Estimates, from a fitted model

For each compound: ML-estimated energy of formation [eV/atom]; ML-estimated incompressibility [gigapascals]; ML-estimated rigidity modulus [GPa]; ML-estimated highest Γ-point phonon frequency [cm⁻¹]; ML-estimated Debye characteristic temperature [K]
monoclinic LiY(ZrO3)2 [C2/c, no. 15] = -3.57 138 74 768 527
MgSe2 = -0.99 58 31.1 291 300
hexagonal YbY2 [P63/mmc, no. 194] = -0.04 29.5 16.4 141 173
Ga2SiO4F2 [Pnma] = -2.82 138 82 1000 608
lutetium oxyfluoride (LuOF) = -4.18 147 75 553 380
IrSeO4 = -0.86 67 36.4 856 297
Nd4B2O9 = -3.52 132 53 1161 412
TmAg3Sb2 = -0.39 70 23.0 165 190
GaFO = -2.61 128 69 763 527
Li3Se2Au = -1.04 34.8 17.7 384 218
Co5Te3Se2 = -0.25 69 33.0 273 238
TiGe = -0.68 135 77 335 473
Mo3O8 = -1.94 40.7 32.8 991 363
CdSi2 = 0.10 69 33.1 390 344
monoclinic WY2 [C2/c, no. 15] = 0.08 69 31.8 181 225
KClO2F2 = -1.07 13.9 6.5 917 206
LiNSr = -0.60 60 30.9 611 372
GaN0.97Sb0.03 = -0.66 192 111 691 608
AlGa3Sb4 = -0.24 56 32.9 324 277
CsBrO2F2 = -1.19 12.9 6.6 758 155
RbAgF2 = -1.97 40.0 11.5 276 194
RbNbCl6 = -1.67 11.4 6.5 369 157
Co2Cu3O6 = -1.01 169 55 642 415
Sr3Na4Mn3Pd2O15 = -1.98 101 54 666 428
monoclinic lithium hafnate (Li2HfO3) [C2/c, no. 15] = -3.08 105 70 697 485
monoclinic dibromine pentoxide (Br2O5) [P21/c, no. 14] = 0.03 17.1 11.1 906 220
Ni2MnNd = -0.28 88 27.7 246 218
Nb5In3 = -0.07 140 60 265 283
Li3C7 = 0.04 45.0 23.0 2070 470
Nd8Te3 = -0.95 47.9 24.9 135 184
KSi3 = -0.07 37.9 23.4 533 384
NbAl1.11Cu0.89 = -0.38 162 88 421 436